Machine-learning estimates, not calculations

{"compound": "wurtzite GaN", "space_group": "P63mc", "system": "vacancy of Ga next to a vacancy of Ga", "method": "ML-estimated HSE06", "remark": "shallow levels aren't counted", "transition level above valence band (+2/+1) [eV]": 0.35}
{"compound": "monoclinic ZrO2", "system": "Ga_Zr–I_O pair", "method": "estimated HSE06", "binding energy (positive if they attract) (Fermi level at the conduction band's bottom) [eV]": 1.39}
{"compound": "4H-SiC", "system": "Pd_Si–N_i pair", "method": "ML-HSE06", "binding energy (positive if they attract) (Pd_Si(0) + N_i(+1) → Pd_Si–N_i(+1)) [eV]": 1.34}
{"compound": "2H-WSe2", "space_group": "P63/mmc", "system": "Na on W's site next to interstitial Ni", "method": "ML-predicted HSE06", "binding energy (positive if they attract) (Na_W(-3) + Ni_i(0) → Na_W–Ni_i(-3)) [eV]": 1.3}
{"compound": "polar orthorhombic HfO2", "space_group": "Pca21", "system": "Ca_Hf–N_O pair", "method": "surrogate HSE06", "binding energy (positive if they attract) (Ca_Hf(-2) + N_O(+1) → Ca_Hf–N_O(-1)) [eV]": 0.66}
{"compound": "β-Ga2O3", "space_group": "C2/m", "system": "La_Ga–Na_Ga pair", "method": "estimated HSE06", "binding energy (positive if they attract) (La_Ga(0) + Na_Ga(0) → La_Ga–Na_Ga(0)) [eV]": 0.63}
{"compound": "TiO2", "space_group": "I41/amd", "system": "Y–vacancy pair moving on the Ti sublattice, anatase, net charge -5", "method": "ML-estimated HSE06", "migration barrier [eV]": 2.35}
{"compound": "GaAs", "space_group": "F-43m", "system": "vanadium interstitial migration, zinc-blende, net charge 0", "method": "estimated r²SCAN", "migration barrier [eV]": 1.14}
{"compound": "rhombohedral LaAlO3", "system": "Ga_Al–Ge_La pair", "method": "ML-predicted HSE06", "binding energy (positive if they attract) (Ga_Al(0) + Ge_La(-3) → Ga_Al–Ge_La(-3)) [eV]": 0.08}
{"compound": "HfZrO4", "space_group": "Pc", "system": "Ti_Zr–N_i pair, ordered alloy", "method": "ML-estimated HSE06", "remark": "shallow levels aren't counted", "transition level above valence band (+2/+1) [eV]": 1.95}
{"compound": "θ-Al2O3", "system": "Hf_Al–Ta_Al pair", "method": "ML-predicted HSE06", "binding energy (positive if they attract) (Hf_Al(+1) + Ta_Al(+1) → Hf_Al–Ta_Al(+2)) [eV]": -0.25}
{"compound": "rutile SnO2", "system": "C_O–Sb_Sn pair", "method": "ML-HSE06", "binding energy (positive if they attract) (C_O(+6) + Sb_Sn(+1) → C_O–Sb_Sn(+7)) [eV]": -2.09}
{"compound": "α-quartz SiO2", "space_group": "P3221", "system": "interstitial Fe next to interstitial O", "method": "estimated HSE06", "binding energy (positive if they attract) (between neutral defects) [eV]": 3.37}
{"compound": "argutite (GeO2)", "system": "N_O–S_O pair", "method": "estimated HSE06", "remark": "shallow levels aren't counted", "transition level above valence band (+4/+3) [eV]": 0.28}
{"compound": "MgO", "space_group": "Fm-3m", "system": "S on O's site next to Sr on Mg's site", "method": "ML-HSE06", "remark": "shallow levels aren't counted", "transition level above valence band (+1/0) [eV]": 0.84}
{"compound": "tungstenite (WS2)", "space_group": "P63/mmc", "system": "B_W–F_i pair", "method": "surrogate HSE06", "binding energy (positive if they attract) (B_W(0) + F_i(-1) → B_W–F_i(-1)) [eV]": 0.45}
{"compound": "2H-MoS2", "system": "Zn_Mo–N_i pair", "method": "ML-HSE06", "binding energy (positive if they attract) (between neutral defects) [eV]": 1.63}
{"compound": "BN", "space_group": "F-43m", "system": "Al on B's site next to In on B's site", "method": "estimated HSE06", "binding energy (positive if they attract) (Al_B(0) + In_B(0) → Al_B–In_B(0)) [eV]": -0.36}
{"compound": "La2O3", "space_group": "P-3m1", "system": "As–vacancy pair moving on the O sublattice, hexagonal, singly positive", "method": "ML-estimated HSE06", "migration barrier [eV]": 1.93}
{"compound": "Si2N2O", "space_group": "Cmc21", "system": "Be_Si–S_O pair", "method": "ML-predicted HSE06", "binding energy (positive if they attract) (Be_Si(+1) + S_O(+1) → Be_Si–S_O(+2)) [eV]": 4.77}
{"compound": "GaP", "space_group": "F-43m", "system": "Pd migration by the interstitial mechanism, zinc-blende, charge 0", "method": "ML-estimated r²SCAN", "migration barrier [eV]": 0.44}
{"compound": "Si", "space_group": "Fd-3m", "system": "Ta–vacancy pair moving on the Si sublattice, diamond-cubic, singly positive", "method": "ML-estimated r²SCAN", "migration barrier [eV]": 2.05}
{"compound": "Cu2O", "space_group": "Pn-3m", "system": "Zn on Cu's site next to a vacancy of O", "method": "ML-HSE06", "binding energy (positive if they attract) (between neutral defects) [eV]": 0.3}
{"compound": "ZnO", "space_group": "P63mc", "system": "Fe interstitial migration, wurtzite, doubly positive", "method": "ML-estimated HSE06", "migration barrier [eV]": 0.9}
{"compound": "bixbyite In2O3", "system": "H_i–Na_i pair", "method": "ML-HSE06", "binding energy (positive if they attract) (between neutral defects) [eV]": -0.21}
{"compound": "C", "space_group": "Fd-3m", "system": "Be interstitial migration, diamond-cubic, net charge 0", "method": "ML-estimated r²SCAN", "migration barrier [eV]": 1.74}
{"compound": "cubic Y2O3", "system": "As_Y–Mo_Y pair", "method": "surrogate HSE06", "binding energy (positive if they attract) (As_Y(+2) + Mo_Y(+1) → As_Y–Mo_Y(+3)) [eV]": 0.22}
{"compound": "wurtzite AlN", "space_group": "P63mc", "system": "Sn on Al's site next to Y on Al's site", "method": "ML-predicted HSE06", "binding energy (positive if they attract) (Sn_Al(-1) + Y_Al(0) → Sn_Al–Y_Al(-1)) [eV]": 0.29}
{"compound": "HfSiO4", "space_group": "I41/amd", "system": "vanadium interstitial migration, zircon-type, net charge 0", "method": "ML-estimated r²SCAN", "migration barrier [eV]": 0.85}